Neural-network predictions for possibly hypothetical materials.

With ML-r2SCAN+U and HSE06, we obtain for orthorhombic KGdCoO$_{3}$ (potassium gadolinium cobalt oxide) (Cmcm, No. 63) an ionic dielectric constant of 7.9.
With ML-r2SCAN and HSE06, we obtain for cubic Li$_{4}$Pt$_{3}$Rh$_{4}$O$_{14}$ (lithium platinum rhodium oxide) (P2$_{1}$3, No. 198) an ionic dielectric constant of 3.44.
With ML-r²SCAN, we obtain for brown phase BaNd$_{2}$CuO$_{5}$ an ionic dielectric constant of 17.4.
With ML-r²SCAN, we obtain for monoclinic K$_{5}$SiO$_{4}$(OH) (C2/m, No. 12) an ionic dielectric constant of 5.2.
With ML-r2SCAN+U and PBEsol+U, we obtain for orthorhombic Mn$_{3}$Cr$_{6}$Ni$_{4}$O$_{24}$ (manganese chromium nickel oxide) (P2$_{1}$2$_{1}$2, No. 18) an ionic dielectric constant of 6.0.
Calculations on rhombohedral MgScGaO$_{4}$ (magnesium scandium gallium oxide) (R3m, No. 160) with ML-r²SCAN yield an ionic dielectric constant of 8.4.
Calculations on HoAsO4 (I41/amd) with ML-r²SCAN yield an ionic dielectric constant of 5.9.
Calculations on cubic AlMo$_{4}$Se$_{8}$ (aluminum molybdenum selenide) (F$\bar{4}$3m, No. 216) with ML-r2SCAN and HSE06 yield an ionic dielectric constant of 1.05.
Calculations on orthorhombic SrGaInS$_{4}$ (strontium gallium indium sulfide) (Ama2, No. 40) with ML-r2SCAN and r2SCAN+rVV10 yield an ionic dielectric constant of 4.44.
Calculations on trigonal BaCa$_{2}$BeSi$_{2}$O$_{8}$ (P$\bar{3}$m1, No. 164) with ML-r²SCAN yield an ionic dielectric constant of 10.1.
Calculations on orthorhombic Cu$_{2}$CdGeSe$_{4}$ (Pmn2$_{1}$, No. 31) with ML-r²SCAN yield an ionic dielectric constant of 2.42.
Calculations on monoclinic Pb$_{2}$O$_{2}$F$_{3}$ (Cc, No. 9) with ML-r2SCAN+U and HSE06 yield an ionic dielectric constant of 17.0.